Surrogate-model predictions

We ran surrogate DFT-HSE06 on the complex formed by barium on the hafnium site and titanium on the hafnium site in ferroelectric orthorhombic hafnium(IV) oxide and found that its association energy (positive if bound) for Fermi level at the host's own trapped hole's level is 0.16 eV.

We ran ML-DFT-HSE06 on the complex formed by titanium on the zinc site and an oxygen vacancy defect in indium gallium zinc oxide (InGaZnO4) in P2/m (ordered alloy structure) (remark: shallow levels aren't counted) and found that its (4+/2+) thermodynamic transition level below the conduction band edge is 0.94 eV.